orthorhombic Li3In12Co9B8 (#51) was studied in an ML model of the bands' velocities (r²SCAN, with PBEsol's spin-orbit correction), where its Drude plasma frequency calculated with r2SCAN equals 2.33 eV.
Within ML-DFT (r2SCAN), Ca5Au2/SiGe(100) is found to have an interface energy E_int of -0.34 J/m2.
orthorhombic PtO2(010)/cubic SiGe(110) was studied in ML-r²SCAN+rVV10 with HSE06 band edges, where its valence-band edge of PtO2 above that of SiGe equals -1.09 eV.
non-crystalline Al0.38Si0.37Y0.25O1.225N0.306 was studied in ML-DFT (r2SCAN) (remark: a learned potential made the glass), where its energy of formation equals -2.81 eV/atom.
ZnZr6N3 (P21/m) was studied in ML-DFT (r2SCAN), where its predicted VBM–CBM gap equals 0.00 eV.
The (201) surface of monoclinic MnFeSi2 (#4) was studied in ML-DFT (r2SCAN), where its specific surface energy equals 1.94 J/m2.
Within ML-HSE06 with spin–orbit coupling, the InP1−xSbx (x = 0.5625)/In0.1875Al0.8125As0.5625Sb0.4375 heterojunction, (001) orientation, at the in-plane lattice constant of GaSb (remark: this method failed a lab check) is found to have a valence-band edge of InP0.4375Sb0.5625 above that of In0.1875Al0.8125As0.5625Sb0.4375 of 0.33 eV.
the In0.375Ga0.625As0.625P0.375/In0.375Ga0.625As0.875P0.125 heterojunction, (001) orientation, at the in-plane lattice constant of GaAs was studied in ML-HSE06 with spin–orbit coupling (remark: this method failed a lab check), where its valence-band edge of In0.375Ga0.625As0.625P0.375 above that of In0.375Ga0.625As0.875P0.125 equals -0.15 eV.
Within ML-hybrid DFT (HSE06), RbTmZnCd3Te6 (P63/mmc) (remark: 4f levels left out) is found to have a predicted VBM–CBM gap of 1.81 eV.
Within ML-DFT (r2SCAN), cubic Ti3VFe8AlSi3 (#221) is found to have a predicted VBM–CBM gap of 0.55 eV.
fluorite-type NiSi2(111) on top of trigonal CaZn2As2(0001) was studied in ML-r²SCAN+rVV10 with HSE06 band edges (remark: this method failed a lab check), where its electron injection barrier equals 0.89 eV.
Within ML-r²SCAN+rVV10, tetragonal Ba2Nb5O9(001) on top of cubic ScAl3(100) (remark: this method failed a lab check) is found to have an ideal work of separation of 1.75 J/m2.
Interstitial Te in Sr6PoTe2O3 (P2/c) was studied in ML-hybrid DFT (HSE06) (remark: further charges may be stable), where its trap level E_t − E_v (+1/0) equals 0.45 eV.
tetragonal Zr7Al (#123) was studied in ML-DFT (r2SCAN), where its modulus of rigidity equals 36.6 GPa.
amorphous Sb85Ca8B7 oxynitride with 19% N was studied in ML-DFT (r2SCAN) (remark: a learned potential made the glass), where its DC dielectric constant equals 22.2.
Within ML-HSE06 with spin–orbit coupling, the Si1−xGex (x = 0.90625)/Si1−xGex (x = 0.53125) heterojunction, (110) orientation, at the in-plane lattice constant of AlAs0.4375P0.5625 (remark: this method failed a lab check) is found to have a conduction-band edge of Si0.46875Ge0.53125 above that of Si0.09375Ge0.90625 of -0.08 eV.
Within ML-DFT (r2SCAN), Er2Pt on AlN(000-1) is found to have an interface energy E_int of 1.26 J/m2.
Within ML-DFT (r2SCAN), a-W47Y36Zr10Al7 (remark: a learned potential made the glass) is found to have a formation energy E_f of 0.30 eV/atom.
CaSi2/SiGe(110) was studied in ML-DFT (r2SCAN), where its interface energy E_int equals 0.49 J/m2.
tetragonal Mg2InSn (#123) was studied in ML-DFT (r2SCAN), where its bulk modulus B equals 47.3 GPa.
The (1-10) surface of FeCo47Si23B (P1) was studied in ML-DFT (PBEsol), where its specific surface energy equals 2.60 J/m2.
Within ML-HSE06 with spin–orbit coupling, the InP/In0.4375Al0.5625As0.8125Sb0.1875 heterojunction, (001) orientation, at the in-plane lattice constant of InP (remark: this method failed a lab check) is found to have a conduction-band edge of In0.4375Al0.5625As0.8125Sb0.1875 above that of InP of 0.33 eV.
Within ML-DFT (r2SCAN), tetragonal Mn5Ge2P (#140) is found to have a predicted VBM–CBM gap of 0.00 eV.
triclinic Rb16K7CrIr8Cl48 (#1) was studied in ML-DFT (r2SCAN), where its ΔH_f equals -1.65 eV/atom.
Within ML-DFT (r2SCAN), cubic HfRuRhSn (#216) is found to have an intraband plasma frequency of 3.45 eV.
tetragonal Rb2HfMoN4 (#82) was studied in ML-DFT (r2SCAN), where its hole effective mass m_h* equals 1.25 mₑ.
YGa on AlN(000-1) was studied in ML-r²SCAN with HSE06 band edges (remark: this method failed a lab check), where its electron injection barrier equals 2.32 eV.
non-crystalline Si0.68Ca0.2Mg0.12O1.1N0.387 was studied in ML-r²SCAN+rVV10 (remark: a learned potential made the glass), where its volumetric mass density equals 2.76 g/cm³.
non-crystalline Ge37Sb43Se20 was studied in an ML model of a learned potential, where its volumetric mass density equals 5.40 g/cm³.
Ca3Ga2O6 (P21/c) (at 300 K) was studied in ML-DFT (r2SCAN), where its lattice thermal conductivity κ_l in the absence of isotopic disorder equals 2.01 W m-1 K-1.
Within ML-r²SCAN+rVV10, half-Heusler ScPtBi is found to have a bulk modulus B of 113 GPa.
Within ML-r²SCAN+rVV10, tetragonal OsInGa2 (#113) (calculated at 300 K) is found to have a lattice thermal conductivity κ_l in the absence of isotopic disorder of 5.3 W m-1 K-1.